Machine-learning estimates, not calculations

Crystal & Symmetry & System & Functional & Result \\
\hline
rutile SnO$_{2}$ & P4$_{2}$/mnm & vanadium interstitial migration, +5 charge state & estimated r²SCAN & migration barrier 0.64 eV \\
Al2O3 & - & Te_i, q = +2, corundum & ML-estimated r2SCAN & hopping barrier for long-range diffusion 2.45 eV \\
4H-SiC & - & +4 state of the Ta interstitial & ML-HSE06 & hopping barrier for long-range diffusion 2.1 eV \\
α-quartz SiO2 & - & interstitial N atom in the +1 charge state & surrogate HSE06 & migration barrier 1.81 eV \\
bulk 2H-WSe2 & - & Hf on interstitial sites in charge state +2 & ML-predicted r2SCAN & migration barrier 1.76 eV \\
BeO & P63mc & S interstitial carrying total charge +2, wurtzite & ML-estimated HSE06 & long-range migration barrier 1.85 eV \\
zinc-blende CdTe & - & mobile interstitial C in the 0 charge state & ML-HSE06 & kinetic barrier to long-range diffusion 0.83 eV \\
fluorite CaF2 & - & vacancy-mediated Cl_F (V_F partner) [+3] & ML-estimated r2SCAN & long-range migration barrier 1.85 eV \\
bixbyite In2O3 & - & C_i in charge state +4 & estimated r2SCAN & kinetic barrier to long-range diffusion 1.66 eV \\
HfO2 & P21/c & +2 state of Si_i, monoclinic & ML-HSE06 & kinetic barrier to long-range diffusion 2.77 eV \\
ZnS & F-43m & Ta migration by the vacancy mechanism, zinc-blende, on Zn's site, paired with a vacancy of Zn, charge +1 & ML-estimated r2SCAN & kinetic barrier to long-range diffusion 1.8 eV \\
zinc-blende ZnSe & - & mobile interstitial In carrying total charge +3 & estimated HSE06 & migration barrier 1.22 eV \\
MgO & - & C_Mg–V_Mg complex with charge 0, rock-salt & surrogate r2SCAN & migration barrier 2.73 eV \\
ZrSiO4 & - & Sc interstitial carrying total charge +1, zircon-type & ML-estimated r2SCAN & migration enthalpy 0.3 eV \\
BAs & - & diffusing Nb interstitials with charge 0, zinc-blende & ML-predicted r2SCAN & diffusion barrier 2.79 eV \\
GaN & P63mc & P migration by the vacancy mechanism, wurtzite, on Ga's site, paired with a vacancy of Ga, charge -3 & surrogate HSE06 & migration barrier 2.69 eV \\
ZnO & - & interstitial Nb atom with charge +1, wurtzite & ML-estimated r2SCAN & migration energy 1.01 eV \\
GaSb & F-43m & Ga-site C with an adjacent Ga vacancy with charge 0, zinc-blende & ML-predicted r2SCAN & rate-limiting migration barrier 2.21 eV \\
GeO2 & P42/mnm & W in interstitial configuration carrying total charge +1, rutile & ML-estimated r2SCAN & migration barrier 1.65 eV \\
Y2O3 & Ia-3 & vacancy-mediated manganese diffusion, bixbyite, on Y's site, paired with a vacancy of Y, charge -2 & estimated r2SCAN & migration enthalpy 2.53 eV \\
ZrO2 & P42/nmc & diffusing Ni interstitials in the +2 charge state, tetragonal & surrogate r2SCAN & rate-limiting migration barrier 2.3 eV \\
Nb & Im-3m & Nb-site Bi with an adjacent Nb vacancy, bcc & surrogate r2SCAN & activation energy for migration 1.14 eV \\
La2O3 & P-3m1 & migration of interstitial Ta, hexagonal, charge 0 & estimated HSE06 & migration energy 1.37 eV \\
ZnTe & F-43m & interstitial Zr carrying total charge +4, zinc-blende & ML-estimated r2SCAN & rate-limiting migration barrier 1.68 eV \\